These calculated values have been blurred a little, so none is exact

approximate HSE06 gives migration of the calcium interstitial in cuprite Cu2O (space group Pn-3m) (doubly positive) a migration barrier (in all three dimensions) of 0.02 eV.
approximate r2SCAN predicts that migration of the chlorine interstitial in MgO (singly positive) has a migration barrier (in all three dimensions) of 2.01 eV.
approximate r2SCAN predicts that migration of the arsenic interstitial in bulk 2H-WSe2 (space group P63/mmc) (singly positive, unpaired electrons: 2) (remark: r2SCAN's barrier changed by -0.17 eV from the smaller supercell to the larger, so it may not be converged in the cell's size) has a migration barrier (within the (0 0 1) plane) of 0.32 eV.
approximate r2SCAN predicts that N migration by the interstitial mechanism in SrTiO3 (space group I4/mcm) (tetragonal, charge -1) has a migration barrier (in all three dimensions) of 0.52 eV.